Rough figures, taken from calculations and perturbed at random.

As for interstitial Cl diffusion in germania (P42/mnm, no. 136, rutile, q = -1) (remark: In r2SCAN a form with the displaced host atom further from the guest, or the host further rearranged, lies up to 0.3 eV below the lowest compact form), the E_mig along [0 0 1] with approximate HSE06 comes out at about 0.13 eV.
What does approximate HSE06 give for the interface segregation energy with respect to a bulk-like site in Si0.5Ge0.5 of Sb in place of Ge or Si at the interface of Si0.5Ge0.5 on Si(001) (1.69×10¹⁴ per cm²) (remark: the alloy is an ordered stand-in)? about -0.03 eV.
With exchange and correlation described by approximate HSE06, the binding energy E_b (neutral defects, energy cost of separating the pair) for the complex formed by Ge substituting for Al and Zn substituting for Al (GeAl–ZnAl) in corundum (aluminum oxide) is 5.4 eV.
Going by approximate r²SCAN, the segregation energy normalized by the number of defects for Σ9(221) Ir with H_i at both GB sites 1 and 3 should be -1.0 eV.
The approximate HSE06 prediction for the binding energy E_b (Mo_In¹⁺ + Si_In¹⁺ → (Mo_In–Si_In)²⁺, energy cost of separating the pair) of the complex formed by Mo substituting for In and Si substituting for In (MoIn–SiIn) in bixbyite indium(III) oxide (Ia-3, no. 206) is 0.06 eV.
